# Estimates from a network trained on simulations for real and hypothetical materials

Calculations on Cu_Cd in wurtz-stannite Ag2CdSiS4 (at the chemical potential limit most favorable to the defect) with ML-r2SCAN with HSE06 band edges (remark: further charges may be stable) yield an energy of defect formation with the Fermi level at the gap centre of -0.01 eV.
Calculations on Al on Si's site in NaCa2Si3O8(OH) (P-1) (in the growth that favours it most) with ML-r2SCAN with HSE06 band edges (remark: further charges may be stable) yield an energy of defect formation with the Fermi level at the gap centre of 0.01 eV.
Calculations on F_O in BiInO3 (Pna21, #33) (at the chemical potential limit most favorable to the defect) with ML-r2SCAN with HSE06 band edges (remark: further charges may be stable) yield an energy of defect formation with the Fermi level at the gap centre of 0.36 eV.
Calculations on S vacancy in BaBr2·6H2O (P321) (in the growth that favours it most) with ML-r2SCAN+rVV10 with HSE06 band edges (remark: further charges may be stable) yield an energy of defect formation with the Fermi level at the gap centre of 1.44 eV.
With ML-r2SCAN+rVV10 with HSE06 band edges, we obtain for Sn on Te's site in SiAsTe3 (R-3) (in the growth that favours it most) (remark: further charges may be stable) an energy of defect formation with the Fermi level at the gap centre of 1.26 eV.
With ML-r2SCAN with HSE06 band edges, we obtain for Y_Ba in Ba2HfO4 (I4/mmm, #139) (at the chemical potential limit most favorable to the defect) (remark: further charges may be stable) an energy of defect formation with the Fermi level at the gap centre of 0.06 eV.
With an ML model of the study of a defect (r2SCAN, against HSE06's band edges), we obtain for Pt on Si's site in SiC (P63mc) (remark: further charges may be stable) a mid-gap defect formation energy in the most favourable chemical-potential limit of 5.99 eV.
Calculations on Sb on Ge's site in GeSeS (P21/c) (in the growth that favours it most) with ML-r2SCAN+rVV10 with HSE06 band edges (remark: further charges may be stable) yield an energy of defect formation with the Fermi level at the gap centre of 1.11 eV.
Calculations on Bi_Te in BiLuTe3 (R3m, #160) (at the chemical potential limit most favorable to the defect) with ML-r2SCAN+rVV10 with HSE06 band edges (remark: further charges may be stable) yield an energy of defect formation with the Fermi level at the gap centre of -0.04 eV.
With ML-r2SCAN with HSE06 band edges, we obtain for Ga on B's site in Mg3BN3 (P4/mmm) (in the growth that favours it most) (remark: further charges may be stable) an energy of defect formation with the Fermi level at the gap centre of 2.03 eV.
Calculations on Ti on La's site in La2Ti4O11 (C2/c) (in the growth that favours it most) with ML-r2SCAN with HSE06 band edges (remark: further charges may be stable) yield an energy of defect formation with the Fermi level at the gap centre of 0.57 eV.
Calculations on V_Si in Sr3SiO5 (P4/ncc, #130) (at the chemical potential limit most favorable to the defect) with ML-r2SCAN with HSE06 band edges (remark: further charges may be stable) yield an energy of defect formation with the Fermi level at the gap centre of 1.70 eV.
With ML-r2SCAN with HSE06 band edges, we obtain for interstitial O in Ca3SiO (Imma) (in the growth that favours it most) (remark: further charges may be stable) an energy of defect formation with the Fermi level at the gap centre of 1.87 eV.
Calculations on Cl_S in CuScS2 (P3m1, #156) (at the chemical potential limit most favorable to the defect) with ML-r2SCAN with HSE06 band edges (remark: further charges may be stable) yield an energy of defect formation with the Fermi level at the gap centre of 0.72 eV.
With ML-r2SCAN with HSE06 band edges, we obtain for H_i in Ag2SiSe3 (P21/c, #14) (at the chemical potential limit most favorable to the defect) (remark: further charges may be stable) an energy of defect formation with the Fermi level at the gap centre of 1.44 eV.
Calculations on Sb_Te in AgMg2InTe4 (I-42m, #121) (at the chemical potential limit most favorable to the defect) with ML-r2SCAN+rVV10 with HSE06 band edges (remark: further charges may be stable) yield an energy of defect formation with the Fermi level at the gap centre of 1.37 eV.
Calculations on H_i in RuGe (P213, #198) (at the chemical potential limit most favorable to the defect) with ML-r2SCAN with HSE06 band edges (remark: further charges may be stable) yield an energy of defect formation with the Fermi level at the gap centre of 1.36 eV.
Calculations on O_Se in CdBeSe2 (I-42d, #122) with an ML model of the study of a defect (r2SCAN, against HSE06's band edges, with one trapped carrier's self-interaction removed) (remark: further charges may be stable) yield a mid-gap defect formation energy in the most favourable chemical-potential limit of 2.23 eV.
Calculations on Be_B in takedaite (Ca3(BO3)2) (at the chemical potential limit most favorable to the defect) with ML-r2SCAN with HSE06 band edges (remark: further charges may be stable) yield an energy of defect formation with the Fermi level at the gap centre of -0.11 eV.
With ML-r2SCAN+rVV10 with HSE06 band edges, we obtain for V_Ti in BaSrTiS4 (P21/m, #11) (at the chemical potential limit most favorable to the defect) (remark: further charges may be stable) an energy of defect formation with the Fermi level at the gap centre of 1.61 eV.
With ML-r2SCAN with HSE06 band edges, we obtain for Bi_i in BiF3 (P63/m, #176) (at the chemical potential limit most favorable to the defect) (remark: further charges may be stable) an energy of defect formation with the Fermi level at the gap centre of 1.36 eV.
Calculations on N vacancy in LuSc5WN8 (Immm) (in the growth that favours it most) with ML-r2SCAN with HSE06 band edges (remark: further charges may be stable) yield an energy of defect formation with the Fermi level at the gap centre of -0.65 eV.
With ML-r2SCAN with HSE06 band edges, we obtain for V_Mn in MnZn2Te2PtO12 (P312, #149) (at the chemical potential limit most favorable to the defect) (remark: further charges may be stable) an energy of defect formation with the Fermi level at the gap centre of 4.98 eV.
With an ML model of the study of a defect (r2SCAN, against HSE06's band edges), we obtain for H_i in SrBi2Ta2O9 (Cmc21, #36) (remark: further charges may be stable) a mid-gap defect formation energy in the most favourable chemical-potential limit of -0.06 eV.
Calculations on Mg_Sr in SrMg5Bi4 (P-3m1, #164) (at the chemical potential limit most favorable to the defect) with ML-r2SCAN+rVV10 with HSE06 band edges (remark: further charges may be stable) yield an energy of defect formation with the Fermi level at the gap centre of 0.22 eV.
With an ML model of the study of a defect (r2SCAN, against HSE06's band edges, with one trapped carrier's self-interaction removed), we obtain for Y_Zr in orthorhombic perovskite PbZrO3 (Pbam, #55) (remark: further charges may be stable) a mid-gap defect formation energy in the most favourable chemical-potential limit of -0.12 eV.
Calculations on Cr_i in Mg2ZnCr2Ag4O11 (P21/c, #14) (at the chemical potential limit most favorable to the defect) with ML-r2SCAN with HSE06 band edges (remark: further charges may be stable) yield an energy of defect formation with the Fermi level at the gap centre of 3.85 eV.
Calculations on Cd_Zn in La2CdZnS5 (Cmc21, #36) (at the chemical potential limit most favorable to the defect) with ML-r2SCAN+rVV10 with HSE06 band edges (remark: further charges may be stable) yield an energy of defect formation with the Fermi level at the gap centre of 0.18 eV.
Calculations on Ti_Ta in CuTa3O8 (P21/c, #14) (at the chemical potential limit most favorable to the defect) with ML-r2SCAN with HSE06 band edges (remark: further charges may be stable) yield an energy of defect formation with the Fermi level at the gap centre of -0.51 eV.
With ML-r2SCAN with HSE06 band edges, we obtain for Sb_Ge in Ge(SeO3)2 (P21/c, #14) (at the chemical potential limit most favorable to the defect) (remark: further charges may be stable) an energy of defect formation with the Fermi level at the gap centre of 0.28 eV.
Calculations on Ru_i in GaSe (P63/mmc, #194) (at the chemical potential limit most favorable to the defect) with ML-r2SCAN+rVV10 with HSE06 band edges (remark: further charges may be stable) yield an energy of defect formation with the Fermi level at the gap centre of 2.64 eV.
With an ML model of the study of a defect (r2SCAN, against HSE06's band edges, with one trapped carrier's self-interaction removed), we obtain for W_Ta in Li4Ta3NbO12 (R3, #146) (remark: further charges may be stable) a mid-gap defect formation energy in the most favourable chemical-potential limit of -0.92 eV.